Predictions of a model fitted to DFT for real and hypothetical materials (not calculations)

Task: estimate the ML-r²SCAN result for LaCuNiAg2 (C2/m).
Answer: plasma frequency along the direction where it is lowest 2.97 eV

Q: What does ML-r²SCAN give for MgPd8Pt2 (C2/m)?
A: The plasma frequency along the direction where it is lowest is 3.46 eV.

Task: estimate the ML-r²SCAN result for Sc4RhPd2Zn (R-3m).
Answer: plasma frequency along the direction where it is lowest 4.66 eV

Q: What does ML-r²SCAN give for Sr10Mn2Al3Ni10 (C2/c)?
A: The plasma frequency along the direction where it is lowest is 1.22 eV.